Within ML-r2SCAN, the tetragonal Zn<sub>2</sub>SnSe<sub>4</sub>(1 1 0) surface (P4<sub>1</sub>22, no. 91) (from the bulk band edges) is found to have an ionization energy of 5.94 eV. Ge2TeSe6S3 (Pbcm) was studied in ML-r2SCAN+rVV10, where its estimated band gap equals 1.50 eV. Within ML-RPBE, the orthorhombic TaScRu<sub>2</sub>(0 0 1) surface (Pmmn, no. 59) is found to have an adsorption energy of H by RPBE of -0.74 eV. The (100) surface of Ta2Ga3Al4 (C2/m) was studied in ML-r2SCAN, where its surface energy equals 1.45 J/m2. An isolated Zn impurity in bcc Tc was studied in ML-r2SCAN, where its heat of solution from its element equals 0.02 eV. Within ML-r2SCAN, Zr5TiN6 (P63/mcm) is found to have a bulk modulus of 264 GPa. Within ML-r2SCAN+rVV10, amorphous Si74Sr12B11Hf3 oxide (remark: a learned potential made the glass) is found to have a Young's modulus of 59 GPa. Within ML-r2SCAN with HSE06 band edges, the Mg<sub>Al</sub> defect in monoclinic AgAlGe<sub>2</sub>O<sub>6</sub> (C2/c, no. 15) (remark: further charges may be stable) is found to have a transition level above valence band (0/-1) of 1.51 eV. Within ML-r2SCAN+rVV10, trigonal TlAs<sub>2</sub>O<sub>6</sub> (P3<sub>1</sub>21, no. 152) is found to have a mean electron effective mass of 0.62 m_e. Within ML-r2SCAN+rVV10, the (101) surface of TiSc2 (Fddd) is found to have a surface energy of 1.56 J/m2. a-Sc<sub>0.95</sub>Al<sub>0.05</sub>O<sub>1.5</sub> was studied in ML-r2SCAN+rVV10 (remark: a learned potential made the glass), where its Young's modulus equals 139 GPa. Pbcn FeAl3Si2(001) on Pm-3m KZnF3(100) was studied in ML-r2SCAN+rVV10 (remark: this method failed a lab check), where its work of separation equals 1.95 J/m². Within ML-r2SCAN+rVV10, a-SiZrO<sub>x</sub>N<sub>y</sub> (Si:Zr = 78:22, O:N = 32:68) (remark: a learned potential made the glass) is found to have a Young's modulus of 173 GPa. Within ML-r2SCAN+rVV10, tetragonal Al<sub>4</sub>SiSb<sub>2</sub>Te (I-42m, no. 121) is found to have a mean lattice thermal conductivity with one isotope of each element at 300 K by the Boltzmann equation in r2SCAN of 24.9 W/(m K). Within ML-r2SCAN+rVV10, C2/m AlWO4(20-1) on P21/c As2Se3(010) (remark: this method failed a lab check) is found to have a work of separation of 0.34 J/m². The (001) surface of CdTbAlO4 (Imma) was studied in an ML model of the study of adsorption in HSE06+D4 (starting from r2SCAN's structures), where its adsorption energy of F by HSE06+D4 equals 0.71 eV.